Machine-learning estimates, not calculations

tetragonal MoSi2(001)/B27-TiB(101)
functional: surrogate r2SCAN+rVV10
work of separation (WoS): 4.38 J/m2

hexagonal Na3Sb(10-10)/trigonal Tm2O2S(0001)
functional: surrogate r2SCAN+rVV10
work of separation (WoS): 0.58 J/m2

hexagonal Ti(10-10)/rhombohedral KDyS2(10-11)
functional: surrogate r2SCAN+rVV10
remark: this method failed a lab check: work of separation
work of separation (WoS): 1.52 J/m2

C2/c Pd5B2(100) on Pm-3m CuAu3(111)
functional: surrogate r2SCAN+rVV10
work of separation (WoS): 2.89 J/m2

L10 MnPt(110)/orthorhombic PtSi(101)
functional: surrogate r2SCAN+rVV10
work of separation (WoS): 3.4 J/m2

P6/mmm YGa2(10-11) on R-3m PdCoO2(01-12)
functional: surrogate r2SCAN+rVV10
work of separation (WoS): 2.28 J/m2

cubic OsSi(100)/cubic Ca3BiN(100)
functional: surrogate r2SCAN+rVV10
work of separation (WoS): 2.34 J/m2

orthorhombic Cu3Sn(001)/hexagonal Nb4AlC3(0001)
functional: surrogate r2SCAN+rVV10
work of separation (WoS): 3.47 J/m2